Ag(111) on NaTaO3(001) (orthorhombic perovskite structure)
functional: ML-r²SCAN+rVV10
interlayer distance at the interface: 2.29 Å

C30H22Cl2RuB2O12 [P-1]
functional: ML-r²SCAN+rVV10 shifted to the HSE06 gap
predicted onset–gap separation (E$_{onset}$ − E$_{gap}$): 0.048 eV

UMoO5 [Pcca]
functional: ML-r²SCAN+U
lattice vibrational free energy at 100 K: 62.3 meV atom⁻¹

tetragonal NbGa$_2$Ag$_3$Au$_{13}$ [No. 132]
functional: ML-r²SCAN
g(E$_F$): 0.354 per eV per atom

Cu5InNb [P4/mmm]
functional: ML-r²SCAN
volume-specific absorption cross-section σ$_{abs}$/V of a small sphere in H₂O (400–700 nm): 15.8 μm²/μm³

rhombohedral copper hydroxyfluoride [No. 160]
functional: ML-r²SCAN+U+rVV10
gap to the next-higher conduction band in the same spin channel: 1.27 eV

BaSr7Hf3Zr3As13 [Fmmm]
functional: ML-r²SCAN
Drude plasma energy (maximum over directions): 2.29 eV

AgAl2Ga [Amm2]
functional: ML-r²SCAN
bulk modulus: 82 GPa